compound  symmetry  method  result
ordered Cs0.5K1.5O  P-4m2, No. 115  ML-r2SCAN shifted to the HSE06 gap  birefringence in the long-wavelength limit 0.0093
La2 Mg1 Pd3  P-3m1, No. 164  ML-r²SCAN  elastic tensor component C11 102 GPa